Predictions of a model fitted to DFT (not simulated directly)

Task: estimate the ML-rev-vdW-DF2 result for La2GeBiBTe2 (space group Cmcm, orthorhombic).
Answer: predicted band gap 0.00 eV

Task: estimate the ML-DFT-r2SCAN result for Mg2Zn3Pd10 (space group Cmmm, orthorhombic).
Answer: shear modulus 48.0 GPa

Q: What does ML-DFT-r2SCAN give for BaGa6Fe2Co2Pd3 (space group Pmmn, orthorhombic)?
A: The predicted band gap is 0.00 eV.

Q: What does ML-r²SCAN+rVV10 give for a dilute Ni impurity in C (space group P63/mmc, hexagonal)?
A: The heat of solution from its element is 5.54 eV.

Q: What does ML-r²SCAN+rVV10 give for Tl(0001) in contact with LiCl(001) (remark: this method failed a lab check)?
A: The work of separation is 0.25 J/m².

Task: estimate the ML-DFT-r2SCAN result for a dilute Ga impurity in face-centered cubic Au.
Answer: heat of solution from its element -0.22 eV

Q: What does ML-r²SCAN+U give for NbPO5 (space group Cc)?
A: The electronic permittivity is 3.67.

Q: What does ML-r²SCAN with HSE06 band edges give for the Mg_La defect in La2ScAlO6 (space group P21/c, monoclinic) (remark: further charges may be stable)?
A: The transition level above valence band (0/-1) is 0.80 eV.